Ba4Sr5Zn2 in P2/m, (001) surface by ML-r²SCAN -> adsorption energy of OOH by r2SCAN 1.16 eV
Y2RhCuAl4 in Amm2, (011) surface by ML-RPBE -> adsorption energy of O by RPBE -2.40 eV
Mg2AuIn in P4/mmm, (212) surface by ML-r²SCAN -> adsorption energy of F by r2SCAN -2.10 eV
Fe4Si4MoPd6Ru2Au6(001) slab in P4mm, no. 99 by ML-RPBE -> adsorption energy of O by RPBE 2.33 eV
HfTiP(101) slab in I4/mmm, no. 139 by ML-r²SCAN -> adsorption energy of HCOO by r2SCAN -3.88 eV
V3Cu2Pd2(001) slab in P2/m, no. 10 by ML-r²SCAN -> adsorption energy of H by r2SCAN -0.20 eV
LaFe2Bi2(001) slab in I4/mmm, no. 139 by ML-r²SCAN -> adsorption energy of HCOO by r2SCAN -2.93 eV
Ba4RuO6(10-14) slab in R-3c, no. 167 by an ML model of the study of adsorption in HSE06 (starting from r2SCAN's structures) -> adsorption energy of NH3 by HSE06 -0.70 eV
Nb2Rh in Immm, (110) surface by ML-RPBE -> adsorption energy of H by RPBE -0.75 eV
Zr2TaCo3(11-20) slab in P6_3/mmc, no. 194 by ML-RPBE -> adsorption energy of H by RPBE -0.81 eV
NiCu(100) slab in I422, no. 97 by an ML model of the study of adsorption in HSE06 (starting from r2SCAN's structures) -> adsorption energy of CO by HSE06 -2.02 eV
HgTiSe2 in P63/mmc, (20-23) surface by ML-RPBE -> adsorption energy of H by RPBE 0.38 eV
CaAcPt4(100) slab in F-43m, no. 216 by ML-r²SCAN -> adsorption energy of O by r2SCAN -1.08 eV
PbSb2(AsPO7)2(PO4)2(10-11) slab in R-3, no. 148 by ML-RPBE -> adsorption energy of CO by RPBE -0.87 eV
trichromium silicide (Cr3Si) in P6_3/mmc, no. 194, (10-10) facet by ML-RPBE -> adsorption energy of H by RPBE -0.59 eV
Mn4Co3Rh(111) slab in Fmmm, no. 69 by ML-RPBE -> adsorption energy of N by RPBE -0.85 eV